Pd2AuAl (P4mm); ML-r2SCAN; ΔHf -0.58 eV per atom
monoclinic AgInSeS (Cc), I_S center; ML-r2SCAN+rVV10 with HSE06 band edges (remark: further charges may be stable); acceptor level (−/0) above Ev 1.43 eV
TiB2 on GaAs(001); ML-r2SCAN; interfacial energy 2.24 J/m^2
Zr on BP(110); ML-r2SCAN; interfacial energy -1.17 J/m^2